Surrogate-model predictions

With ML-r2SCAN+rVV10, we obtain for Ti(0001) on MgAl2O4(001) (spinel structure) (remark: this method failed a lab check: a work of adhesion's change between two substrates) a separation work of 1.6 J m-2. Calculations on Fm-3m HfC(100) on P-6m2 NbN(10-12) with ML-r2SCAN+rVV10 yield an ideal work of separation (W_sep) of 2.8 J m-2. With ML-r2SCAN+rVV10, we obtain for a tetragonal Ta3B2(100)/tetragonal Zr2Si(101) junction an ideal work of separation (W_sep) of 3.9 J m-2. Calculations on a fluorite-type HgF2(100)/tetragonal ZnSnP2(100) junction with ML-r2SCAN+rVV10 yield an ideal work of separation (W_sep) of 2.5 J m-2. With ML-r2SCAN+rVV10, we obtain for a cubic LaS(100)/C15 MgCu2(111) junction an ideal work of separation (W_sep) of 1.8 J m-2. With ML-r2SCAN+rVV10, we obtain for an orthorhombic SrSn(111)/cubic YMg(110) junction an ideal work of separation (W_sep) of 1.6 J m-2. Calculations on the Rh(111)/Si-terminated W5Si3-type W5Si3(110) interface with ML-r2SCAN+rVV10 (remark: this method has passed no lab check, and failed one on pairs that react) yield a separation work of 4.7 J m-2. Calculations on a tetragonal TiAl(001)/bcc Li(100) junction with ML-r2SCAN+rVV10 yield an ideal work of separation (W_sep) of 2.3 J m-2.